Within ML-r2SCAN+U, O5 Se1 Sr2 (I4mm) is found to have an estimated bandgap energy of 2.51 eV. Within an ML model of the study of adsorption in HSE06 (starting from r2SCAN's structures), Mg1 V5(010) surface (Cmmm) is found to have a ΔE_ads(OH) at the HSE06 level of -2.08 eV. Within ML-DFT-r2SCAN, N3 W4 (P-4) is found to have an estimated bandgap energy of 0.00 eV. calcium bromide(101) surface (P4_2/mnm) (from the bulk band edges) was studied in ML-r2SCAN+rVV10, where its E_vac − E_VBM equals 7.35 eV. Within ML-DD-RSH-CAM, aluminum substituting for silicon (AlSi) in As1 Be2 Sb3 Si2 (C2) (remark: further charges may be stable) is found to have an ε(-1/0) − E_v of 0.00 eV. Within ML-DFT-r2SCAN, Ba1 Ca1 Ga2 Sr2 Zn2 (F-43m) is found to have an estimated bandgap energy of 0.00 eV. Within ML-DFT-r2SCAN, Bi1 Ga1(10-10) surface (P6_3/mmc) is found to have a work function φ of 4.21 eV. Within ML-DFT-HSE06, Al1 Se4 Si2 Zr1 (P-6m2) is found to have an estimated bandgap energy of 0.00 eV. single-layer GaTe/TiN(100) was studied in ML-r2SCAN+rVV10 with HSE06 band edges (remark: this method failed a lab check), where its barrier height Φ_Bn equals 0.18 eV. Within ML-DFT-r2SCAN, Ba8 Ca1 Ni2 Sr3 (I4/mmm) is found to have a ħω_p of 1.64 eV. Within ML-r2SCAN+U, As1 Cr1 O6 Sr1(2-1-12) surface (P312) (from the bulk band edges) is found to have an E_vac − E_VBM of 6.37 eV. K0.5Ag0.5Ta0.5Nb0.5O3/PbSnO3 on KTa0.75Nb0.25O3(001) was studied in an ML model of a dielectric-dependent hybrid+SOC (remark: this method failed a lab check), where its CBO (second layer − the first layer) equals 0.32 eV.